Predictions of a model fitted to DFT for possibly hypothetical materials (not simulated directly):

LaTa3O9 [C2/m], Br on O's site by ML-HSE06 (remark: further charges may be stable) -> (0/+1) charge transition level above the VBM 3.8 eV
niobium metal [Im3̄m, no. 229], dilute limit of Pt doping by ML-r²SCAN -> solution energy referenced to the solute's elemental chemical potential -1.9 eV
InAcNb₂Ti₂ [P4/mmm, no. 123], (110) facet by ML-PBEsol -> specific surface energy 1.5 J/m²
Al₉Ru₂Eu [P6/mmm, no. 191], interstitial Al (Alᵢ) diffusion, path: the easiest by ML-r2SCAN on a learned potential's paths -> diffusion barrier 0.7 eV
KLa7Ag2N7F13 [C2/m] by ML-HSE06 -> predicted energy gap 2.1 eV
FZn₃Al₂ [Cmmm, no. 65] by ML-r²SCAN -> ΔE_f -0.6 eV per atom
film of tetragonal YB₄(100) on rhombohedral Sb₂Te₂Se(0001) by ML-r2SCAN+rVV10 with HSE06 band edges (remark: this method failed a lab check) -> φ_Bn -0.1 eV
Pt(111)/Zr-terminated CaZrO₃(010) (orthorhombic perovskite structure) by ML-r2SCAN+rVV10 with HSE06 band edges -> φ_Bn 3.1 eV
CuSe₂ in contact with 4H-SiC(0001̄) by ML-r²SCAN -> specific interfacial energy 1.1 J/m²
Au₅Pd [C2/m, no. 12], (112̄) facet by an ML model of the study of adsorption in HSE06 (starting from r2SCAN's structures) -> H adsorption energy (HSE06) -0.2 eV
nickel(II) chloride [R3̄m, no. 166], (213̄4) facet, from the bulk band edges by ML-r2SCAN+U+rVV10 -> ionization potential 7.8 eV
Cd₃ZnLa₃SrRb₄ [P6₃/mmc, no. 194] by ML-r²SCAN -> incompressibility 14 GPa
a-Hf₀.₇₂Ca₀.₂₈O₁.₇₂ by ML-r²SCAN (remark: a learned potential made the glass) -> static dielectric constant 17
amorphous Ta69La27W4 oxide by ML-r2SCAN with HSE06's shift (remark: a learned potential made the glass; this method failed a lab check) -> predicted band gap energy by the Tauc method 4.7 eV
InAuBa [Imm2, no. 44] by ML-r2SCAN+rVV10 -> incompressibility 45 GPa
a-La₀.₇Ta₀.₂₇Hf₀.₀₃O₁.₇₈₅ by ML-r2SCAN with HSE06's shift (remark: a learned potential made the glass; this method failed a lab check) -> predicted band gap energy by the Tauc method 5.1 eV